C6H4BrCu2O5 in Cc was studied in ML-r2SCAN+rVV10, where its electron effective mass m* equals 17 m0.
Within ML-r2SCAN+rVV10, a film of dysprosium dihydride (111) on strontium nitride iodide (10-14) (remark: this method failed a lab check) is found to have a W_sep of 0.6 J m-2.
Within ML-r2SCAN+rVV10, C12H21O2NaI in P-1 is found to have a rigidity modulus of 5 GPa.
A Eu-on-Mg substitution (Eu_Mg) in MgSeO4 (magnesium selenate) in Pnma was studied in ML-DD-RSH-CAM (remark: further charges may be stable), where its (+1/0) level relative to the valence band maximum equals 4.7 eV.
Within ML-r2SCAN+rVV10, a film of AgLaOS(102) on praseodymium nitride (100) (remark: this method failed a lab check) is found to have a W_sep of 1.1 J m-2.
non-crystalline B2O3–ZrO2–GeO2–SiO2 (19.8 mol% B2O3, 33.5 mol% ZrO2, 27.5 mol% GeO2, 19.2 mol% SiO2) was studied in ML-r2SCAN with HSE06's shift (remark: a learned potential made the glass; this method failed a lab check), where its estimated Tauc bandgap Eg equals 5.7 eV.
Within ML-r2SCAN+rVV10, the (21-31) face of As6Ge4O24Zn in R-3 is found to have an E_vac − E_VBM of 7.8 eV.
Al2Li2MgO11Si3 in P63/mmc was studied in ML-HSE06 hybrid DFT, where its estimated band gap equals 6.8 eV.
AsCeCl2Fr2S3 in Pnma was studied in ML-r2SCAN+rVV10, where its electron effective mass m* equals 16 m0.
Within ML-r2SCAN+rVV10, titanium(0001)/ditungsten carbide (111) (ζ-Fe2N type) (remark: this method failed a lab check) is found to have a W_sep of 4.9 J m-2.
CaMg14O16V in P4/mmm was studied in ML-HSE06 hybrid DFT, where its ε_inf equals 3.1.
non-crystalline La2O3–TeO2–ZrO2 (26.6 mol% La2O3, 39.2 mol% TeO2, 34.2 mol% ZrO2) was studied in ML-r2SCAN+rVV10 (remark: a learned potential made the glass), where its E_form equals -2.9 eV per atom.